To the reader: each result here is what a machine-learned model estimates the named functional would give, not a calculation or measurement. Some random noise has been added.

For Sb occupying one As site immediately neighbouring substitutional Nb on the B site in BAs, the ML-predicted HSE06 neutral-state binding energy is 0.70 eV.
Estimated pair stabilization energy (energy saved by combining two neutral defects into a neutral complex) for a single Bi atom replacing O paired with one Ni atom in place of a host Ge atom at nearest-neighbour distance in GeO2 (P3121) (ML-predicted HSE06): about 3.6 eV.
For Cu substituting for Mg adjacent to an interstitial Na atom in MgO (Fm-3m), the pair dissociation energy (energy needed to split the neutral pair into isolated neutral defects) at the ML-predicted HSE06 level of theory is about 7.08 eV.
For an interstitial Mo atom paired with Be occupying one B site at nearest-neighbour distance in cubic BN, the ML-predicted HSE06 neutral-pair binding energy (positive when the pair is more stable than its separate neutral parts) is 5.6 eV.
Next is rutile GeO2 with Ta at an interstitial site sitting right next to an interstitial Cu atom, where ML-predicted HSE06 puts the complex binding energy (sum of the two neutral formation energies minus that of the neutral pair) at 0.5 eV.
The short answer is that the ML-predicted HSE06 defect binding energy (pair and separate parts all uncharged, positive means bound) for a single Hf atom replacing B paired with Ti occupying one B site at nearest-neighbour distance in BN (P63/mmc) is about 1.1 eV.
In this work, the pair binding strength (energy by which the neutral pair lies below its separate neutral constituents) for substitutional Te on the O site and one Cl atom in place of a host O atom in adjacent positions in the θ-Al2O3 lattice at the ML-predicted HSE06 level is -1.1 eV.
The ML-predicted HSE06 data give the binding energy (drop in energy from two distant neutral defects to one neutral pair) for the Be_Ti substitutional defect and Sb substituting for O in adjacent positions in the anatase TiO2 lattice as 3.7 eV.
Entry for vanadium occupying one B site immediately neighbouring an extra Mn atom between lattice sites in zinc-blende BAs: ML-predicted HSE06 pair binding energy (energy of the isolated neutral defects minus that of the neutral pair) = 1.7 eV.
